Surrogate-model predictions

wurtzite GaN, defect pair of a fluorine interstitial and zirconium on the gallium site by surrogate hybrid DFT (HSE06) -> binding energy (positive if they attract) (Zr_Ga(+1) + F_i(+1) → Zr_Ga–F_i(+2)) 0.04 eV
monoclinic Ga$_2$O$_3$, defect pair of iron on the gallium site and aluminum on the gallium site by ML-estimated hybrid DFT (HSE06) -> binding energy (positive if they attract) (Al_Ga(0) + Fe_Ga(0) → Al_Ga–Fe_Ga(0)) 0 eV
hexagonal La$_2$O$_3$ (P$\bar{3}$m1), defect pair of selenium on the oxygen site and nitrogen on the oxygen site by surrogate hybrid DFT (HSE06) -> binding energy (positive if they attract) (N_O(+2) + Se_O(+2) → N_O–Se_O(+4)) 1.2 eV
4H-SiC (P6$_3$mc), defect pair of titanium on the carbon site and silver on the carbon site by surrogate hybrid DFT (HSE06) -> binding energy (positive if they attract) (Fermi level at the conduction band's bottom) 0.45 eV
monoclinic HfO2 (P21/c), Ti on Hf's site next to interstitial Mn by ML-predicted hybrid DFT (HSE06) -> binding energy (positive if they attract) (Ti_Hf(-1) + Mn_i(-1) → Ti_Hf–Mn_i(-2)) 0.25 eV
zinc-blende GaSb (F-43m), Cl on Sb's site next to Zn on Ga's site by ML-predicted hybrid DFT (HSE06) -> binding energy (positive if they attract) (Fermi level at the valence band's top) 0.84 eV
cassiterite (SnO$_2$), defect pair of scandium on the tin site and calcium on the tin site by estimated hybrid DFT (HSE06) -> binding energy (positive if they attract) (Fermi level at the valence band's top) 1.11 eV
HfZrO4 (Pc), N on O's site next to P on O's site, an ordered alloy by ML-estimated hybrid DFT (HSE06) -> binding energy (positive if they attract) (N_O(+3) + P_O(+5) → N_O–P_O(+8)) 0.43 eV
alpha-Al2O3 (R-3c), Sn on Al's site next to interstitial Ni by ML-hybrid DFT (HSE06) -> binding energy (positive if they attract) (between neutral defects) 0.88 eV
diamond-cubic Ge (Fd$\bar{3}$m), defect pair of an oxygen interstitial and zinc at a substitutional site by ML-estimated hybrid DFT (HSE06) -> binding energy (positive if they attract) (Fermi level at the valence band's top) 0.21 eV
diamond (C), defect pair of a hydrogen interstitial and chlorine at a substitutional site by ML-predicted hybrid DFT (HSE06) -> binding energy (positive if they attract) (Cl_C(+1) + H_i(0) → Cl_C–H_i(+1)) 3.45 eV
diamond cubic Si, defect pair of zinc at a substitutional site and silver at a substitutional site by ML-predicted hybrid DFT (HSE06) -> binding energy (positive if they attract) (Ag_Si(+1) + Zn_Si(0) → Ag_Si–Zn_Si(+1)) 1.73 eV
beta-Si3N4 (P63/m), Si on N's site next to interstitial Na by ML-predicted hybrid DFT (HSE06) -> binding energy (positive if they attract) (Si_N(-1) + Na_i(-1) → Si_N–Na_i(-2)) 0.62 eV
zinc blende GaAs (F$\bar{4}$3m), defect pair of molybdenum on the gallium site and fluorine on the arsenic site by ML-estimated hybrid DFT (HSE06) -> binding energy (positive if they attract) (F_As(0) + Mo_Ga(0) → F_As–Mo_Ga(0)) 1.09 eV
cubic BAs, defect pair of tin on the boron site and silicon on the arsenic site by ML-estimated hybrid DFT (HSE06) -> binding energy (positive if they attract) (Fermi level at mid-gap) 0.69 eV
2H-MoS$_2$ (P6$_3$/mmc), defect pair of strontium on the molybdenum site and fluorine on the sulfur site by surrogate hybrid DFT (HSE06) -> binding energy (positive if they attract) (F_S(+1) + Sr_Mo(0) → F_S–Sr_Mo(+1)) 1.73 eV